Learned estimates of DFT results for known or invented materials (not first-principles results).

ML-r²SCAN+rVV10 with HSE06 band edges predicts that Al3Sc(111) on SiO2(0001) (quartz structure) has an electron injection barrier of 2.26 eV.